1. Cs2MgSnSe4 in I-42m, Mg vacancy, in the growth that favours it most: ML-r2SCAN+rVV10 with HSE06 band edges (remark: further charges may be stable) E_form (E_F at midgap) 1.11 eV
2. NbGa3 (001)/MgAu2O4 (101) [Pbcn]: ML-r2SCAN+rVV10 (remark: this method failed a lab check) work of separation 3.59 J m-2
3. tetragonal B2TeS2(100) in I41md, no. 109: ML-r2SCAN meta-GGA surface energy per unit area 0.53 J m-2
4. cubic PbW2O8 in P213, no. 198, carbon incorporated on the oxygen sublattice: ML-r2SCAN+rVV10 with HSE06 band edges (remark: further charges may be stable) acceptor level (-/0) above E_v 3.03 eV
5. tetragonal Cu5Te6Se4N4 in P-4m2, no. 115: ML-r2SCAN meta-GGA E_f 0.13 eV atom⁻¹
6. ML Bi2Te3 contacted by Cr (110): ML-r2SCAN+rVV10 work per unit area to rigidly separate the interface 3.39 J m-2
7. V3SiN in Cmcm: ML-r2SCAN meta-GGA modulus of rigidity (G) 119 GPa
8. tetragonal SrTh3Sb2 in P4/nmm, no. 129: ML-r2SCAN+rVV10 modulus of rigidity (G) 31.4 GPa
9. amorphous Te35Se33In24As8: ML-r2SCAN+rVV10 (remark: a learned potential made the glass) mass density 5.49 g/cm³
10. amorphous Al2O3/P2O5-doped SiO2 (6.6 mol% Al2O3 and 3.3 mol% P2O5): ML-r2SCAN+rVV10 (remark: a learned potential made the glass) formation energy E_f -2.94 eV atom⁻¹
11. rhombohedral CaSi3S2 in R-3m, no. 166: ML-r2SCAN meta-GGA clamped-ion dielectric permittivity ε(∞) 7.82
12. Zn0.3125Cd0.6875Te/CdTe heterostructure on CdTe(110): ML-HSE06+SOC (remark: this method failed a lab check) band offset CBM(CdTe) − CBM(Zn0.3125Cd0.6875Te) 0.00 eV
13. amorphous Hf0.86Si0.14O2: ML-r2SCAN+rVV10 (remark: a learned potential made the glass) formation energy E_f -3.62 eV atom⁻¹
14. GaZr/ZrO2: ML-r2SCAN meta-GGA (remark: a learned potential made the glass) unrelaxed W_ad 2.73 J m-2
15. orthorhombic CsSi8Pt7 in Pca21, no. 29: ML-r2SCAN+U (remark: without LO-TO splitting) maximum zone-center phonon frequency (no LO-TO splitting) 492 1/cm
16. Al3Ca/HfO2, with 2 interfacial O atoms per nm²: ML-r2SCAN meta-GGA (remark: a learned potential made the glass) unrelaxed W_ad 2.48 J m-2
17. MgFeSiO4 in Pnma: ML-HSE06 hybrid DFT estimated band-gap energy 3.58 eV
18. amorphous B2O3/Li2O-doped SiO2 (11.8 mol% B2O3 and 5.9 mol% Li2O): ML-r2SCAN with HSE06's shift (remark: a learned potential made the glass; this method failed a lab check) estimated Tauc band gap 7.74 eV
19. AlAs0.6875Sb0.3125/In0.875Ga0.125As0.375P0.625 on InP(001): ML-HSE06+SOC (remark: this method failed a lab check) band offset VBM(AlAs0.6875Sb0.3125) − VBM(In0.875Ga0.125As0.375P0.625) 0.13 eV
20. tetragonal Li4TcH5 in I4/m, no. 87: ML-r2SCAN meta-GGA static k value 14.7
21. rhombohedral Ag2MnSnCl6 in R-3, no. 148: ML-r2SCAN+U+rVV10 E_f -1.07 eV atom⁻¹
22. Fm-3m Al(111) on P-3m1 AgScSe2(10-12): ML-r2SCAN+rVV10 with HSE06 band edges (remark: this method failed a lab check) n-type Schottky barrier 0.50 eV
23. tetragonal AgHg2ScS4 in I-42m, no. 121, neutral silver-site vacancy, Ag-rich regime: ML-r2SCAN meta-GGA defect formation enthalpy ΔH_f 1.32 eV
24. amorphous Mg53Ti30B17 oxide: ML-r2SCAN+rVV10 (remark: a learned potential made the glass) mass density 3.24 g/cm³
25. monoclinic V4Te5 in C2/m, no. 12: ML-r2SCAN meta-GGA bulk modulus 54 GPa
26. monoclinic H2Ru2SeS3 in C2, no. 5, nitrogen incorporated on the selenium sublattice: ML-HSE06 hybrid DFT (remark: further charges may be stable) acceptor level (-/0) above E_v 0.44 eV
27. cubic Gd4CuAl4Si3 in P-43m, no. 215: ML-r2SCAN meta-GGA modulus of rigidity (G) 54 GPa
28. cubic titanium carbide in Fm-3m, no. 225: ML-r2SCAN meta-GGA α_V/3 at 300 K 6.0 10⁻⁶/K
29. trigonal Ga36SbN35 in P3m1, no. 156: ML-r2SCAN meta-GGA bulk modulus 183 GPa
30. monoclinic MnNb2Se6(010) in C2/m, no. 12: ML-r2SCAN+rVV10 work function 5.33 eV
31. Amm2 BaTiO3(100) on F-43m BP(110): ML-r2SCAN+rVV10 with HSE06 band edges band offset VBM(BaTiO3) − VBM(BP) -1.93 eV
32. hexagonal LiY3SnS7 in P63, no. 173: ML-HSE06 hybrid DFT estimated band-gap energy 2.90 eV